Estimates, from a fitted model

# ML-estimated electron work function [eV]; ML-estimated mean atomic volume [Å³]; ML-estimated formation enthalpy [eV/atom]; ML-estimated linear coefficient of thermal expansion [10⁻⁶ K⁻¹]; ML-estimated Young's modulus [GPa]
Pr0.2Nd0.8B5.87: 2.90, 10.14, -0.49, 6.1, 263
GeN3: 5.45, 12.16, 0.36, 11.6, 130
MnFS3: 5.25, 19.33, -0.96, 17.3, 43.6
CH6NZrBr3: 4.84, 15.77, -0.74, 26.9, 19.3
Ce0.1B6Pd0.9: 4.87, 8.42, -0.21, 6.2, 292
Rh3Mn5: 4.60, 14.06, -0.32, 13.0, 186
Ce0.22Ta0.78B6: 3.99, 8.75, -0.39, 4.9, 366
GeO (No. 62): 5.49, 15.01, -1.38, 13.9, 70